# Predictions of a model fitted to DFT for possibly hypothetical materials (not first-principles results)

Cs3Te3As (space group P422) by ML-r2SCAN+rVV10 → shear modulus of elasticity 5.9 GPa
La3V2Sb6Pd4 (space group P1) by ML-r2SCAN meta-GGA → shear modulus of elasticity 35.3 GPa